Surrogate-model predictions

| Crystal | Space group | System | Theory | Result |
|---|---|---|---|---|
| cuprite Cu2O | - | copper-site aluminum neighboring a carbon interstitial defect | ML-predicted HSE06 | binding energy (positive if they attract) (Fermi level at the valence band's top) -0.62 eV |
| InGaZnO4 | P2/m | Cd on In's site next to Sn on Ga's site, an ordered alloy | ML-HSE06 | binding energy (positive if they attract) (Fermi level at the conduction band's bottom) 0.35 eV |
| bixbyite In2O3 | Ia-3 | Lu on In's site next to Sn on In's site | estimated HSE06 | binding energy (positive if they attract) (Lu_In(0) + Sn_In(+1) → Lu_In–Sn_In(+1)) 0.01 eV |
| ceria (CeO2) | Fm-3m | W on Ce's site next to Y on Ce's site | estimated HSE06 | binding energy (positive if they attract) (W_Ce(-1) + Y_Ce(-1) → W_Ce–Y_Ce(-2)) 0.09 eV |